ML estimates (not calculations)

With an ML model of a dielectric-dependent hybrid + SOC, we obtain for the β-(Al0.375Ga0.625)2O3/β-Al0.5In0.25Ga1.25O3 heterojunction, strained to β-AlIn0.5Ga0.5O3 (010) (remark: this method failed a lab check) a conduction band offset Ec(second layer) − Ec(first layer) of -0.5 eV.
With an ML model of a dielectric-dependent hybrid + SOC, we obtain for the calcium stannate/SrHf0.25Ti0.75O3 heterojunction, strained to LaInO3 (001) (remark: this method failed a lab check) a conduction band offset Ec(second layer) − Ec(first layer) of 0.0 eV.
With an ML model of a dielectric-dependent hybrid + SOC, we obtain for β-Al0.25In0.25Ga1.5O3/β-Al0.75Ga1.25O3 on β-Al0.75In0.5Ga0.75O3(010) (remark: this method failed a lab check) a conduction band offset Ec(second layer) − Ec(first layer) of 0.7 eV.
Calculations on the AgNb0.75Sb0.25O3/strontium titanate heterojunction, strained to NdGaO3 (001) with an ML model of a dielectric-dependent hybrid + SOC (remark: this method failed a lab check) yield a conduction band offset Ec(second layer) − Ec(first layer) of 0.6 eV.
Calculations on the potassium niobate/strontium zirconate heterojunction, strained to KTa0.75Nb0.25O3 (001) with an ML model of a dielectric-dependent hybrid + SOC (remark: this method failed a lab check) yield a conduction band offset Ec(second layer) − Ec(first layer) of 2.6 eV.
Calculations on the lead titanate/yttrium scandate heterojunction, strained to LaGaO3 (001) with an ML model of a dielectric-dependent hybrid + SOC (remark: this method failed a lab check) yield a conduction band offset Ec(second layer) − Ec(first layer) of 3.4 eV.
With an ML model of a dielectric-dependent hybrid + SOC, we obtain for the β-Al0.75In0.5Ga0.75O3/β-Al1.5In0.25Ga0.25O3 heterojunction, strained to β-Al0.25In0.5Ga1.25O3 (010) (remark: this method failed a lab check) a conduction band offset Ec(second layer) − Ec(first layer) of 0.9 eV.
With an ML model of a dielectric-dependent hybrid + SOC, we obtain for BiScO3/Sr0.5Pb0.5Hf0.5Ti0.5O3 on La0.5Bi0.5Al0.5Sc0.5O3(001) (remark: this method failed a lab check) a conduction band offset Ec(second layer) − Ec(first layer) of -0.2 eV.